Machine-learning estimates, not calculations

niobium(110) bonded to sodium tantalate (010) (orthorhombic perovskite type) by ML-r2SCAN+rVV10 (remark: this method failed a lab check: a work of adhesion's change between two substrates) => interfacial cleavage energy 1.1 J/m^2
CaTi$_{2}$O$_{4}$(010)/NbGa$_{3}$(112) interface by ML-r2SCAN+rVV10 => work of separation (WoS) 2 J/m^2
TbZn(110)/YNi$_{2}$(111) interface by ML-r2SCAN+rVV10 => work of separation (WoS) 2.6 J/m^2
molybdenum(110) bonded to barium fluoride (111) (fluorite type) by ML-r2SCAN+rVV10 (remark: this method failed a lab check: a work of adhesion's change between two substrates) => interfacial cleavage energy 0.7 J/m^2
I4/mmm Sr3Ti2O7(001) on P4/nmm LaCuOS(102) by ML-r2SCAN+rVV10 => work of separation (WoS) 1 J/m^2
Ti$_{2}$GaN(10$\bar{1}$0)/bismuth oxyselenide (101) interface by ML-r2SCAN+rVV10 (remark: this method failed a lab check: work of separation) => work of separation (WoS) 1.1 J/m^2
Tl(0001) on BaF2(111) (fluorite structure) by ML-r2SCAN+rVV10 (remark: this method failed a lab check: a work of adhesion's change between two substrates) => interfacial cleavage energy 0.4 J/m^2
Im-3m Cr(110) on Fm-3m TbAs(100) by ML-r2SCAN+rVV10 => work of separation (WoS) 2.5 J/m^2
zinc silicon arsenide (100)/CaGeN$_{2}$(001) interface by ML-r2SCAN+rVV10 => work of separation (WoS) 1.4 J/m^2
Ti$_{3}$AlN(110)/aluminum(100) interface by ML-r2SCAN+rVV10 => work of separation (WoS) 3.7 J/m^2
thorium mononitride (100)/Mo$_{3}$Te$_{4}$(10$\bar{1}$1) interface by ML-r2SCAN+rVV10 => work of separation (WoS) 1.8 J/m^2
neodymium(0001)/ThNi$_{2}$(10$\bar{1}$0) interface by ML-r2SCAN+rVV10 => work of separation (WoS) 3.3 J/m^2
ruthenium aluminide (110)/cadmium tin arsenide (110) interface by ML-r2SCAN+rVV10 (remark: this method failed a lab check: work of separation) => work of separation (WoS) 2.5 J/m^2
I4/mcm Ta2Ni(110) on R-3m RbPrSe2(0001) by ML-r2SCAN+rVV10 (remark: this method failed a lab check: work of separation) => work of separation (WoS) 0.6 J/m^2
P6/mmm LaCu2(0001) on Cmce Ga(111) by ML-r2SCAN+rVV10 => work of separation (WoS) 2.5 J/m^2
Pca21 PtGeSe(100) on P4/nmm PbBrF(001) by ML-r2SCAN+rVV10 => work of separation (WoS) 0.4 J/m^2
Ti$_{6}$Ge$_{5}$(010)/platinum(100) interface by ML-r2SCAN+rVV10 => work of separation (WoS) 4.9 J/m^2
Ta$_{5}$B$_{6}$(010)/niobium ditelluride (20$\bar{1}$) interface by ML-r2SCAN+rVV10 => work of separation (WoS) 1.2 J/m^2
PdHg(101)/calcium selenide (100) interface by ML-r2SCAN+rVV10 (remark: this method failed a lab check: work of separation) => work of separation (WoS) 0.8 J/m^2
dicobalt boride (101)/lithium(100) interface by ML-r2SCAN+rVV10 => work of separation (WoS) 2.6 J/m^2
Hf$_{5}$Ge$_{3}$(10$\bar{1}$0)/Ti$_{2}$AlN(0001) interface by ML-r2SCAN+rVV10 => work of separation (WoS) 4.4 J/m^2
TmIn$_{3}$(110)/HfMo$_{2}$(111) interface by ML-r2SCAN+rVV10 => work of separation (WoS) 3.5 J/m^2
fcc cobalt(110)/PtCoO$_{2}$(0001) interface by ML-r2SCAN+rVV10 => work of separation (WoS) 5.6 J/m^2
sodium(110) bonded to Zr-terminated strontium zirconate (101) (orthorhombic perovskite type) by ML-r2SCAN+rVV10 (remark: this method failed a lab check: a work of adhesion's change between two substrates) => interfacial cleavage energy 0.7 J/m^2
C2/m Pt3Si(10-1) on P21/m ZrSe3(001) by ML-r2SCAN+rVV10 (remark: this method failed a lab check: work of separation) => work of separation (WoS) 0.9 J/m^2
BaNbO$_{3}$(110)/Ni$_{3}$Ge(110) interface by ML-r2SCAN+rVV10 => work of separation (WoS) 1.9 J/m^2
silver chloride (100)/tetragonal barium titanate (100) interface by ML-r2SCAN+rVV10 => work of separation (WoS) 1.2 J/m^2
yttrium diboride (10$\bar{1}$0)/tetragonal germanium dioxide (110) interface by ML-r2SCAN+rVV10 (remark: this method failed a lab check: work of separation) => work of separation (WoS) 2.5 J/m^2
P6/mmm AlB2(10-12) on F-43m NiMnSb(111) by ML-r2SCAN+rVV10 => work of separation (WoS) 3.1 J/m^2
beryllium(0001)/ScPt$_{3}$(110) interface by ML-r2SCAN+rVV10 => work of separation (WoS) 4.5 J/m^2
FeNi$_{3}$(110)/trinickel silicide (110) interface by ML-r2SCAN+rVV10 => work of separation (WoS) 6 J/m^2
thulium(0001)/PdCoO$_{2}$(0001) interface by ML-r2SCAN+rVV10 => work of separation (WoS) 6.3 J/m^2